compound & space group & case & functional & remark & valence band maximum below the vacuum level [eV] \\
\hline
(001)-oriented Ba2ThGeMo2S12 surface & I4_1/a & - & ML-r2SCAN & - & 5.96 \\
(21-30)-oriented Nd28C2O41 surface & P-3 & - & ML-PBEsol & 4f levels left out & 3.87 \\
(0001)-oriented K4NdDy3Te8 surface & P31m & - & ML-r2SCAN+rVV10 & 4f levels left out & 1.95 \\
Ti2ZnCuO6 & Pccm & (010) surface & ML-r2SCAN & - & 6.47 \\
(101)-oriented Lu4O5 surface & C2 & - & ML-r2SCAN & - & 2.96 \\
(010)-oriented RhB3O6 surface & Ibam & - & ML-r2SCAN & - & 6.65 \\
(11-2)-oriented Sr4ON2 surface & C2/m & - & ML-r2SCAN & - & 2.23 \\
Sc7Cu16BiS16 & P1 & (010) surface & ML-r2SCAN & - & 4.86 \\
(100)-oriented AlS surface & P4_2/mnm & - & ML-r2SCAN+rVV10 & - & 6.07 \\
(10-1)-oriented delta-Ho2S3 surface & - & - & ML-r2SCAN+rVV10 & 4f levels left out & 6.05 \\
(11-20)-oriented YAgGeTe3 surface & R3m & - & ML-r2SCAN+rVV10 & - & 5.05 \\
(010)-oriented ordered Hg0.75Zn0.25S surface & Pmn2_1 & - & ML-r2SCAN+rVV10 & - & 5.86 \\
(0001)-oriented Bi2SnS4 surface & R-3m & - & ML-r2SCAN+rVV10 & - & 6.24 \\
Ca3(BO3)P & P63/mmc & (10-13) surface & ML-r2SCAN+U+rVV10 & - & 3.04 \\
(001)-oriented Mg2ReO4 surface & Pbca & - & ML-r2SCAN & - & 3.68 \\
(101)-oriented CaMgMo6S8 surface & P1 & - & ML-r2SCAN+rVV10 & - & 4.79 \\